Estimated by a model fitted to DFT

cubic LuS (100)/cubic AlP (110) interface | ML-r²SCAN+rVV10 (remark: this method failed a lab check: work of separation) | work of separation: 1.14 J/m²
monoclinic NbTe₂ (201̄)/β-W (111) interface | ML-r²SCAN+rVV10 | work of separation: 2.46 J/m²
chalcopyrite CuAlTe₂ (110)/tetragonal RbN₃ (112) interface | ML-r²SCAN+rVV10 | work of separation: 0.26 J/m²
Pbam PbZrO3(001) on P4/nmm SrHBr(001) | ML-r²SCAN+rVV10 | work of separation: 0.55 J/m²
orthorhombic PtGe₂ (010)/hexagonal Ti (0001) interface | ML-r²SCAN+rVV10 | work of separation: 3.51 J/m²
cubic V₃Ge (110)/C40 NbGe₂ (101̄0) interface | ML-r²SCAN+rVV10 | work of separation: 4.98 J/m²
palmierite-type Sr₃V₂O₈ (0001)/trigonal SrMg₂Bi₂ (0001) interface | ML-r²SCAN+rVV10 | work of separation: 0.9 J/m²
cubic BeS (111)A/trigonal Sm₂O₂S (0001) interface | ML-r²SCAN+rVV10 | work of separation: 1.59 J/m²
orthorhombic ZrGeTe₄ (010)/orthorhombic MoO₃ (100) interface | ML-r²SCAN+rVV10 | work of separation: 0.25 J/m²
L21 Co₂FeAl (110)/antifluorite K₂Te (110) interface | ML-r²SCAN+rVV10 (remark: this method failed a lab check: work of separation) | work of separation: 0.91 J/m²
tetragonal Hf₂Ge (112)/rhombohedral LaAlO₃ (0001) interface | ML-r²SCAN+rVV10 (remark: this method failed a lab check: work of separation) | work of separation: 2.27 J/m²
cubic ScS (100)/SiO₂ (001) (I4̄2d) interface | ML-r²SCAN+rVV10 (remark: this method failed a lab check: work of separation) | work of separation: 1.36 J/m²
Ce(111) on ThO2(111) (fluorite structure) | ML-r²SCAN+rVV10 (remark: this method failed a lab check: a work of adhesion's change between two substrates) | work of separation: 1.3 J/m²
tetragonal WO₃ (001)/cubic RbCl (100) interface | ML-r²SCAN+rVV10 | work of separation: 0.16 J/m²
P63mc ZnO(0001)B on F-43m ScPtSb(110) | ML-r²SCAN+rVV10 | work of separation: 1.83 J/m²
cubic CoGa (111)/cubic SrF₂ (111) interface | ML-r²SCAN+rVV10 (remark: this method failed a lab check: work of separation) | work of separation: 0.99 J/m²